Machine-learning estimates, not calculations

Q: What does ML-predicted hybrid DFT (HSE06) give for diffusion of Si-site Cl via Si vacancies in 4H-carborundum (P6₃mc, no. 186) (2- charge state)?
A: The migration barrier is 4.61 eV.